According to ML-r²SCAN+rVV10, the cubic PaAs(100)/monoclinic In2Ge2O7(010) interface (remark: this method failed a lab check) has an ideal work of separation (W_sep) of 2.32 J m⁻².